Surrogate-model predictions

beta-Si3N4 (P63/m), Al on Si's site next to In on Si's site / ML-hybrid DFT (HSE06) / binding energy (positive if they attract) (Al_Si(-1) + In_Si(-1) → Al_Si–In_Si(-2)) -0.74 eV
baddeleyite-type hafnia, pair made of a niobium dopant on a hafnium site and a tantalum dopant on a hafnium site / estimated hybrid DFT (HSE06) (remark: shallow levels aren't counted) / transition level below conduction band (+1/0) 1.44 eV
4H-SiC (P63mc), Pt on C's site next to Ti on Si's site / surrogate hybrid DFT (HSE06) / binding energy (positive if they attract) (Fermi level at mid-gap) 0.99 eV
Si2N2O (Cmc21), Ag on Si's site next to O on N's site / estimated hybrid DFT (HSE06) / binding energy (positive if they attract) (Ag_Si(-1) + O_N(+1) → Ag_Si–O_N(0)) 2.35 eV
cuprite (copper(I) oxide), pair made of a gallium dopant on a copper site and a nitrogen dopant on an oxygen site / surrogate hybrid DFT (HSE06) (remark: shallow levels aren't counted) / transition level below conduction band (+1/0) 0.62 eV
InGaZnO4 (P2/m), O on Zn's site next to Te on O's site, an ordered alloy / ML-estimated hybrid DFT (HSE06) / binding energy (positive if they attract) (O_Zn(+2) + Te_O(+3) → O_Zn–Te_O(+5)) 1.06 eV
2H-WSe2 (P63/mmc), Li on W's site next to Ta on W's site / ML-hybrid DFT (HSE06) (remark: shallow levels aren't counted) / transition level above valence band (-2/-3) 1.24 eV
romarchite (stannous oxide), pair made of a nitrogen dopant on an oxygen site and hydrogen in an interstitial position / estimated hybrid DFT (HSE06) / binding energy (positive if they attract) (between neutral defects) 1.61 eV